| Compound | Method | Remark | Hole barrier [eV] |
|---|---|---|---|
| Im-3m Nb(110) on P21/m ZrS3(001) | ML-r²SCAN+rVV10 with HSE06 band edges | this method failed a lab check | 1.98 |
| Al(110) contact to LaCuO2(01-12) | ML-r²SCAN+rVV10 with HSE06 band edges | this method failed a lab check | 2.85 |
| Nb(110) contact to CdF2(111) | ML-r²SCAN+rVV10 with HSE06 band edges | this method failed a lab check | 4.99 |
| Hf3Te2(001) contact to Mg2GeO4(110) | ML-r²SCAN+rVV10 with HSE06 band edges | this method failed a lab check | 3.92 |
| Co2FeSi(110) contact to CrN(100) | ML-r²SCAN+rVV10 with HSE06 band edges | this method failed a lab check | 1.13 |
| P42/mnm IrO2(100) on I4/mmm Na4OI2(001), fit 2 | ML-r²SCAN+rVV10 with HSE06 band edges | this method failed a lab check | 1.14 |
| I-43d Y2C3(110) on F-43m AlSb(110) | ML-r²SCAN+rVV10 with HSE06 band edges | this method failed a lab check | 0.71 |
| Pt(110) contact to SiSe2(010) | ML-r²SCAN+rVV10 with HSE06 band edges | this method failed a lab check | 1.49 |
| Au(111) contact to MgSb2O6(001) | ML-r²SCAN+rVV10 with HSE06 band edges | this method failed a lab check | 1.98 |
| P4/mmm CuAu(001) on I4/mmm KrF2(112) | ML-r²SCAN+rVV10 with HSE06 band edges | this method failed a lab check | 3.42 |
| ScSe(100) contact to GaSe(0001) (P6_3/mmc) | ML-r²SCAN+rVV10 with HSE06 band edges | this method failed a lab check | 1.60 |
| Cu2SnTe3(010) contact to Ca2Si(011), coincidence cell 3 | ML-r²SCAN+rVV10 with HSE06 band edges | this method failed a lab check | 0.05 |
| P-3m1 SiTe2(01-11) on Pnma GdGaO3(100) | ML-r²SCAN+rVV10 with HSE06 band edges | this method failed a lab check; 4f levels left out | 3.71 |
| MnAs(10-10) contact to HfSe2(0001) | ML-r²SCAN+rVV10 with HSE06 band edges | this method failed a lab check | 0.70 |
| YPt2(111) contact to Sb2Se3(100), coincidence cell 2 | ML-r²SCAN+rVV10 with HSE06 band edges | this method failed a lab check | 0.85 |
| LaBi(100) contact to Te(10-10) | ML-r²SCAN+rVV10 with HSE06 band edges | this method failed a lab check | 0.11 |
| Fd-3m NdMg2(110) on Cmce KO(010) | ML-r²SCAN+rVV10 with HSE06 band edges | this method failed a lab check; 4f levels left out | 2.87 |
| Ba2Nb5O9(001) contact to SrHBr(001) | ML-r²SCAN+rVV10 with HSE06 band edges | this method failed a lab check | 4.37 |
| Pm(0001) contact to XeIF7(112) | ML-r²SCAN+rVV10 with HSE06 band edges | this method failed a lab check; 4f levels left out | 3.29 |
| Bi4Se3(0001) contact to TlBiTe2(0001) | ML-r²SCAN+rVV10 with HSE06 band edges | this method failed a lab check | 0.15 |
| Pbcn Mo2C(010) on I-42d AgAlTe2(110) | ML-r²SCAN+rVV10 with HSE06 band edges | this method failed a lab check | 1.00 |
| ZrTe3(001) contact to AlO2H(100) | ML-r²SCAN+rVV10 with HSE06 band edges | this method failed a lab check | 3.02 |
| HfN(100) contact to ZrOS(100) | ML-r²SCAN+rVV10 with HSE06 band edges | this method failed a lab check | 2.85 |
| Pd3Te2(010) contact to tetragonal ZrO2(100), coincidence cell 3 | ML-r²SCAN+rVV10 with HSE06 band edges | this method failed a lab check | 3.25 |
| CrB4(100) contact to TlSbTe2(10-14) | ML-r²SCAN+rVV10 with HSE06 band edges | this method failed a lab check | 0.11 |
| CoSi(110) contact to Pr2O2Te(101) | ML-r²SCAN+rVV10 with HSE06 band edges | this method failed a lab check; 4f levels left out | 0.64 |
| P6/mmm NbB2(10-11) on R-3m KErS2(10-14) | ML-r²SCAN+rVV10 with HSE06 band edges | this method failed a lab check; 4f levels left out | 2.26 |
| Ta2C(0001) contact to Pr2O2Se(01-11) | ML-r²SCAN+rVV10 with HSE06 band edges | this method failed a lab check; 4f levels left out | 2.39 |
| P4/mmm CoPt(100) on P42/mnm GeO2(100) | ML-r²SCAN+rVV10 with HSE06 band edges | this method failed a lab check | 3.50 |
| Ir(111) contact to rhombohedral Ga2O3(0001) | ML-r²SCAN+rVV10 with HSE06 band edges | this method failed a lab check | 2.85 |
| Cu2SnTe3(010) contact to Gd2O3(110) | ML-r²SCAN+rVV10 with HSE06 band edges | this method failed a lab check; 4f levels left out | 2.78 |
| SrTl(110) contact to Ba2ZrS4(001) | ML-r²SCAN+rVV10 with HSE06 band edges | this method failed a lab check | 2.09 |